Wherever a method is named below, the value is a machine-learned estimate of what it would give, not a calculation or measurement. Some random noise has been added.

Estimated HSE06 binding energy (positive if they attract) (between neutral defects) for a niobium substitutional on germanium complexed with a sulfur substitutional on germanium in zinc-blende SiGe (alloy with ordered site occupancy): 1.2 eV.
Our estimated HSE06 estimate of the binding energy (positive if they attract) (between neutral defects) for the complex formed by interstitial Ta and interstitial Fe (Ta_{i}–Fe_{i}) in α-germanium is 1.84 eV.
In this work, the segregation energy (dopant energy at the best interface site minus that inside the semiconductor) for the Au_i defect sitting between the Cr film and the SiGe (100) surface (remark: an idealized interface) at the estimated r2SCAN level is -2.3 eV.
The estimated r2SCAN result for the best-site segregation energy (interface minus semiconductor interior) of the gallium-on-Si substitution in the interfacial region of Ta₀.₈Zr₀.₂O₂.₄/SiGe₃ (001) (remark: an idealized interface; a learned potential made the glass) is -0.3 eV.
Within the estimated HSE06 approximation, the binding energy (positive if they attract) (between neutral defects) for a nitrogen vacancy adjacent to hafnium replacing gallium in GaN takes the value 1.4 eV.
The estimated r2SCAN prediction for the relaxed separation work of the Ru (0001)/baddeleyite-type HfO₂ (-111) interface with chlorine at a dose of 9.2e14 cm^-2 (remark: not checked against measurements) is 0.2 J m-2.
If estimated HSE06 is used for a vacancy of In next to W on In's site in InGaZnO4 (P2/m, an ordered alloy), the resulting E_bind (neutral pair from neutral constituents, positive means attraction) is about 3.2 eV.
System: RuAl (110) on B-terminated ZrB₂ (0001) with fluorine at a coverage of 3/4 ML where the two meet (remark: this method has passed no lab check, and failed one on pairs that react); functional: estimated r2SCAN+rVV10; work of separation after relaxation: about 0.4 J m-2.
The table lists the estimated r2SCAN relaxed separation work for In (101) deposited over 3.7 atoms/nm² of silicon on rock salt-type TaN (110) (remark: not checked against measurements) as 1.33 J m-2.
The table lists the estimated HSE06 pair binding energy (neutral defects, energy released on pairing) for the N<sub>O</sub>-Sc<sub>i</sub> complex in α-quartz GeO<sub>2</sub> (#152) as 4.52 eV.
